- a-Hf$_{0.54}$Nb$_{0.18}$Al$_{0.18}$La$_{0.1}$O$_{x}$: ML-r²SCAN+rVV10 (remark: a learned potential made the glass) density ρ 7.28 g cm⁻³